# Learned estimates of DFT results for known or invented materials

ML-r²SCAN gives a (221)-oriented Hf1 Mo1 surface (Fd-3m, no. 227) an E_vac − E_F of 3.73 eV.

ML-r2SCAN with hybrid band edges gives an a-Ba0.7Zn0.3O gate dielectric on Si (remark: a learned potential made the glass; this method failed a lab check) a ΔE_c (Ba0.7Zn0.3O1 relative to Si) of 0.82 eV.

ML-r²SCAN gives Co3Ag/a-HfSiO4 (remark: a learned potential made the glass; this method failed a lab check) an effective work function of 4.21 eV.

ML-r²SCAN predicts that a (041)-oriented B5 Sc2 Zr1 surface (Cmcm, no. 63) has an E_vac − E_F of 3.63 eV.

ML-HSE predicts that Se incorporated on the As sublattice in As4 Fe1 Si4 (P1, no. 1) (remark: further charges may be stable) has a (+1/0) charge transition level above the VBM of 1.69 eV.

ML-r²SCAN predicts that Al1 Ir1 Sc1 (Pnma, no. 62) has a plasma frequency ω_p of 3.66 eV.

ML-r²SCAN gives Mo3Pb/a-Al2O3 (remark: a learned potential made the glass; this method failed a lab check) an effective work function of 4.25 eV.

ML-r²SCAN gives a (104)-oriented Mo3 V2 W4 surface (I4/mmm, no. 139) an E_vac − E_F of 4.23 eV.

ML-r2SCAN+rVV10 gives Ho(0001) on a Gd2BiO2(001) substrate (remark: this method failed a lab check) a work per unit area to separate the interface into two free surfaces of 2.79 J/m².

ML-r²SCAN predicts that the (310) surface of Li2BeAg4Ge2F12 (Fd-3m) has an IP of 6.17 eV.

ML-r²SCAN predicts that largely disordered Sr3Ag/a-Al2O3 (remark: a learned potential made the glass) has a work per unit area to separate the interface without relaxation of 2.79 J/m².

ML-r2SCAN+rVV10 gives amorphous HfO2-ZrO2-In2O3 (molar ratio 64.2:28.9:7) (remark: a learned potential made the glass) a formation energy per atom of -3.50 eV/atom.